Estimates, from a fitted model

For each compound: ML-estimated bandgap [electron volts]; ML-estimated formation enthalpy [eV/atom]; ML-estimated rigidity modulus [GPa]
In0.7Ga0.3CuTe2 = 1.08, -0.34, 21
TaTiN3 = 1.30, -1.33, 120
Cs0.3Rb0.7PO3 = 7.07, -2.56, 15
Na3P0.14As0.86SO15 = 4.03, -0.85, 9
NaNdSe2 = 2.84, -1.90, 24
Cu0.16Li0.84GaO2 = 3.10, -2.19, 52
Ba0.87Ag0.13S = 2.89, -2.16, 24
Rb2TbIn5S10 = 2.45, -1.15, 17